Surrogate-model predictions

formula, method, remark, work of separation W_sep [J m⁻²]
Re(0001) [P63/mmc] deposited on TiAl3(101) [I4/mmm], surrogate r2SCAN+rVV10, -, 4.26
P63/mmc Ti3SiC2(0001) on P63/mcm Nb5N6(0001), surrogate r2SCAN+rVV10, -, 2.73
TiN(001)/fluorite-type CdF2(111) stack, surrogate r2SCAN+rVV10, this method failed a lab check: a work of adhesion's change between two substrates, 1.13
Co2MnSi(110) [Fm-3m] deposited on ZnCN2(110) [I-42d], surrogate r2SCAN+rVV10, this method failed a lab check: work of separation, 0.87
Pd2Si(0001) [P-62m] deposited on Ti3AlC2(0001) [P63/mmc], surrogate r2SCAN+rVV10, -, 4.15
Ta3N5(001) [Cmcm] deposited on LaOF(101) [P4/nmm], surrogate r2SCAN+rVV10, -, 1.47
NiAs(10-10) [P63/mmc] deposited on Al(110) [Fm-3m], surrogate r2SCAN+rVV10, -, 1.65
P63/mmc Tl(10-11) on Pa-3 ZnSe2(110), surrogate r2SCAN+rVV10, this method failed a lab check: work of separation, 1.12
Cu(001)/orthorhombic perovskite-type NaTaO3(001) stack, surrogate r2SCAN+rVV10, this method failed a lab check: a work of adhesion's change between two substrates, 0.89
TaNi3(001) [Pmmn] deposited on Fe2O3(0001) [R-3c], surrogate r2SCAN+rVV10, this method failed a lab check: work of separation, 2.45
AlGaN2(010) [Pmc21] [wurtzite (10-10)] deposited on LuVO4(110) [I41/amd], surrogate r2SCAN+rVV10, -, 1.32
Ta3Al2C(110) [P4132] deposited on MgTe2(110) [Pa-3], surrogate r2SCAN+rVV10, this method failed a lab check: work of separation, 2.35
Fm-3m NbC(100) on Fm-3m PaAs(100), surrogate r2SCAN+rVV10, -, 1.72
P63/mmc Ti(0001) on Pnnm Bi2O2S(021), surrogate r2SCAN+rVV10, this method failed a lab check: work of separation, 3.93
Ba2Nb5O9(001) [P4/mmm] deposited on MnTe(0001) [P63/mmc], surrogate r2SCAN+rVV10, this method failed a lab check: work of separation, 0.81
Fm-3m PtSn2(111) on P6/mmm TiB2(0001), surrogate r2SCAN+rVV10, -, 3.2
Cmcm TiSi2(010) on I4/m Ti5Se4(110), surrogate r2SCAN+rVV10, -, 2.16
Cu(110) [Fm-3m] deposited on YbIn(100) [Pm-3m], surrogate r2SCAN+rVV10, -, 3.08
FePt(101) [P4/mmm] deposited on ZrTe3(001) [P21/m], surrogate r2SCAN+rVV10, -, 1.19
Ba2MgWO6(110) [Fm-3m] deposited on BaZnF4(010) [Cmc21], surrogate r2SCAN+rVV10, -, 0.89
Fm-3m Co(100) on Pbcm PbO(100), surrogate r2SCAN+rVV10, this method failed a lab check: work of separation, 0.88
LaSe(100) [Fm-3m] deposited on InGaSb2(001) [P-4m2] [zincblende (100)], surrogate r2SCAN+rVV10, this method failed a lab check: work of separation, 1.37
ScPd3(110) [Pm-3m] deposited on W(111) [Im-3m], surrogate r2SCAN+rVV10, -, 4.71
NaHF2(01-12) [R-3m] deposited on PtF4(110) [Fdd2], surrogate r2SCAN+rVV10, -, 0.87